Predictions of a model fitted to DFT for real and hypothetical materials

monoclinic Y$_4$Zr$_3$O$_{12}$ (space group C2/c)
functional: ML-r2SCAN
E$_g$ (r2SCAN, no SOC): 4.62 eV